Machine-learning estimates, not calculations

When HfN(100) on top of Si(100) is calculated with ML-predicted r²SCAN+rVV10 (remark: this method failed a lab check: work of separation), the ideal work of separation (W_sep) is 2.45 J m⁻².
We ran ML-predicted r²SCAN+rVV10 on Pd₃Te₂(110) on top of Ca₄As₂O(101) (remark: this method failed a lab check: work of separation) and found that its ideal work of separation (W_sep) is 1.28 J m⁻².
We ran ML-predicted r²SCAN+rVV10 on NaF(110) covered by Y(0001) (remark: this method failed a lab check: a work of adhesion's change between two substrates) and found that its separation work is 0.87 J m⁻².
When Ta(110) on top of Ca₃SiO(110) is calculated with ML-predicted r²SCAN+rVV10 (remark: this method failed a lab check: work of separation), the ideal work of separation (W_sep) is 1.73 J m⁻².
When Ag(110) on top of Co₂MnGa(110) is calculated with ML-predicted r²SCAN+rVV10, the ideal work of separation (W_sep) is 2.63 J m⁻².
We ran ML-predicted r²SCAN+rVV10 on Pnma SrNbO3(100) on F-43m CdTe(110) (remark: this method failed a lab check: work of separation) and found that its ideal work of separation (W_sep) is 1.07 J m⁻².
We ran ML-predicted r²SCAN+rVV10 on P63/mmc Nb4AlC3(0001) on F-43m InP(111)A (remark: this method failed a lab check: work of separation) and found that its ideal work of separation (W_sep) is 3.06 J m⁻².
We ran ML-predicted r²SCAN+rVV10 on CoSn₂(110) on top of In₂Ge₂O₇(010) (remark: this method failed a lab check: work of separation) and found that its ideal work of separation (W_sep) is 1.42 J m⁻².